Q: What does ML-r2SCAN+rVV10 give for MnZrSe4 (#12)?
A: The modulus of elasticity in shear is 18 GPa.